{"formula": "SrSnO3(001)–Pb(111) interface", "xc": "ML-r2SCAN+rVV10 with HSE06 band edges", "electron barrier [eV]": 0.2}
{"formula": "MgF2(110)–Nb(110) interface", "xc": "ML-r2SCAN+rVV10 with HSE06 band edges", "electron barrier [eV]": 2.5}